Neural-network predictions for materials that may not exist (not first-principles results).

| Compound | Symmetry | Method | Figure of merit ρ0λ [×10⁻¹⁶ Ω m²] |
|---|---|---|---|
| Cu2Zr2As | P4/mbm | ML-r2SCAN | 21.9 |
| RhCu9Sc28Se18S7 | P-4m2 | ML-r2SCAN | 29.5 |
| YAg8Zn2 | P21/m | ML-r2SCAN | 16.8 |
| Zn3Pt2Ru | Cmmm | ML-r2SCAN | 14.3 |
| YRhRuIr | P4mm | ML-r2SCAN | 9.1 |
| Ti6Zr5N6 | I4/mmm | ML-r2SCAN | 16.1 |
| Au2ZnIrBa8 | P2/m | ML-r2SCAN | 44.9 |
| Pt3Ir8Cu3 | Amm2 | ML-r2SCAN | 11.5 |